Estimates, from a fitted model

Columns: ML-estimated band gap [eV]; ML-estimated thermal conductivity [W/(m K)]; ML-estimated bulk modulus [GPa]
Cd₀.₂Hg₀.₈PSe₃ = 1.88 0.71 28.0
Y₃SiAgS₇ = 2.68 1.08 72
V₂Nb₂BaO₁₁ = 2.09 2.17 63
Cs₀.₉K₀.₁SnI₃ = 1.29 0.349 14.1
BaCoSeO = 1.27 1.95 56
Eu₂Te₄WO₁₄ = 2.78 1.55 61
Cr₅FeLaO₁₀ = 2.16 3.87 189
NaInAs₄S₁₂ = 2.34 1.31 18.6
Ba₂AsSb₀.₉₆Bi₀.₀₄Se₅ = 1.35 0.478 32.2
hexagonal Ni₀.₈Ca₀.₂O (P6₃mc, No. 186) = 3.15 8.2 169
trigonal Rb₃Li₀.₀₃Na₀.₉₇Mo₂O₈ (P3̄m1, No. 164) = 4.72 1.43 30.3
Ti2Sb3Pb3Cl3O10 = 2.76 0.95 46.1
Mg₃PN = 1.61 6.7 93
CaF6Ru = 2.27 1.70 12.5
CrBr₂.₈₅I₀.₁₅ = 1.51 1.11 18.5
Zn₀.₉₇Fe₀.₀₃Se = 2.66 8.8 64
ZnTmAgTe₃ = 1.12 0.75 38.2
LiAl₀.₃Fe₀.₇O₂ = 2.22 5.4 147
K₀.₀₆Cs₀.₉₄LuCdTe₃ = 1.77 0.65 19.3
BiTe0.95Se0.05Cl = 0.70 0.71 27.7
GaMg₂AgTe₄ = 1.90 1.38 40.3
Ga₅Cu₄CsS₁₂ = 2.11 1.65 50.1
ZnSe4O2 = 2.32 1.50 27.2
VMnPrO₅ = 1.79 2.18 103